compound; theory; result
Zn0.875Cd0.125O–Zn0.625Mg0.375O heterointerface, coherently strained to (10−10)-oriented Cd0.25Zn0.75O; ML-HSE06+SOC; estimated bandgap of Mg0.375Zn0.625O 3.11 eV
In0.25Ga0.75As0.125Sb0.875–Al0.5625Ga0.4375As0.0625Sb0.9375 heterointerface, coherently strained to (001)-oriented GaSb; ML-HSE06+SOC; estimated bandgap of Al0.5625Ga0.4375As0.0625Sb0.9375 1.26 eV
InP–In0.5625Ga0.4375As0.5625Sb0.4375 heterointerface, coherently strained to (001)-oriented In0.9375Ga0.0625P; ML-HSE06+SOC; estimated bandgap of In0.5625Ga0.4375As0.5625Sb0.4375 0.317 eV
GaSb/GaP0.0625Sb0.9375 on Al0.375Ga0.625Sb(001); ML-HSE06+SOC; estimated bandgap of GaP0.0625Sb0.9375 0.480 eV
Hg0.6875Zn0.3125S0.6875Te0.3125–ZnTe heterointerface, coherently strained to (001)-oriented In0.375Al0.625As; ML-HSE06+SOC; estimated bandgap of ZnTe 1.85 eV
Al0.0625In0.9375As–AlSb heterointerface, coherently strained to (001)-oriented InAs; ML-HSE06+SOC; estimated bandgap of AlSb 1.41 eV
Ga0.625In0.375As–In0.3125Al0.5Ga0.1875As heterointerface, coherently strained to (001)-oriented InP; ML-HSE06+SOC; estimated bandgap of In0.3125Al0.5Ga0.1875As 1.37 eV
Ge0.03125Si0.96875–In0.6875Ga0.3125As0.1875P0.8125 heterointerface, coherently strained to (001)-oriented ZnSe; ML-HSE06+SOC; estimated bandgap of In0.6875Ga0.3125As0.1875P0.8125 1.36 eV
InP/Al0.5Ga0.5As0.5625Sb0.4375 on InAs0.0625P0.9375(001); ML-HSE06+SOC; estimated bandgap of Al0.5Ga0.5As0.5625Sb0.4375 1.40 eV
Hg0.6875Zn0.3125S0.5Te0.5–In0.125Al0.875As0.1875Sb0.8125 heterointerface, coherently strained to (001)-oriented InP; ML-HSE06+SOC; estimated bandgap of In0.125Al0.875As0.1875Sb0.8125 1.13 eV
AlAs0.1875Sb0.8125/Al0.25Ga0.75As0.625Sb0.375 on GaSb(001); ML-HSE06+SOC; estimated bandgap of Al0.25Ga0.75As0.625Sb0.375 0.479 eV
In0.5Ga0.5As0.9375Sb0.0625–MgTe0.3125Se0.6875 heterointerface, coherently strained to (110)-oriented ZnTe; ML-HSE06+SOC; estimated bandgap of MgSe0.6875Te0.3125 2.89 eV
Cd0.6875Zn0.3125Se–Ga0.5625In0.4375As heterointerface, coherently strained to (001)-oriented Zn0.375Cd0.625Se; ML-HSE06+SOC; estimated bandgap of In0.4375Ga0.5625As 0.562 eV
Zn0.375Mg0.625S0.1875Te0.8125–InAs heterointerface, coherently strained to (001)-oriented GaSb; ML-HSE06+SOC; estimated bandgap of InAs 0.277 eV
Ga0.5In0.5As–In0.875Ga0.125As0.5625P0.4375 heterointerface, coherently strained to (110)-oriented InP; ML-HSE06+SOC; estimated bandgap of In0.875Ga0.125As0.5625P0.4375 0.82 eV
Cd0.9375Hg0.0625S/In0.4375Al0.5625As0.5P0.5 on In0.6875Al0.3125As(001); ML-HSE06+SOC; estimated bandgap of In0.4375Al0.5625As0.5P0.5 1.70 eV
In0.25Al0.75P/In0.875Ga0.125As0.625P0.375 on In0.25Al0.75As(001); ML-HSE06+SOC; estimated bandgap of In0.875Ga0.125As0.625P0.375 0.76 eV
Al0.8125In0.1875N–In0.1875Al0.625Ga0.1875N heterointerface, coherently strained to (10−10)-oriented AlN; ML-HSE06+SOC; estimated bandgap of In0.1875Al0.625Ga0.1875N 3.67 eV
GaAs0.375Sb0.625/Ge on Ge(110); ML-HSE06+SOC; estimated bandgap of Ge 0.70 eV
Si–Si0.8125Ge0.0625Sn0.125 heterointerface, coherently strained to (001)-oriented Si0.4375Ge0.5625; ML-HSE06+SOC; estimated bandgap of Si0.8125Ge0.0625Sn0.125 0.80 eV
Cd0.5Zn0.5Se–GaSb0.9375As0.0625 heterointerface, coherently strained to (001)-oriented InP; ML-HSE06+SOC; estimated bandgap of GaAs0.0625Sb0.9375 0.68 eV
Ga0.3125Al0.6875As–AlP heterointerface, coherently strained to (001)-oriented GaAs; ML-HSE06+SOC; estimated bandgap of AlP 1.89 eV
Ga0.625Al0.375Sb–InAs heterointerface, coherently strained to (001)-oriented GaSb; ML-HSE06+SOC; estimated bandgap of InAs 0.252 eV
AlP0.625As0.375–Ga0.0625Al0.9375As heterointerface, coherently strained to (001)-oriented GaP; ML-HSE06+SOC; estimated bandgap of Al0.9375Ga0.0625As 1.56 eV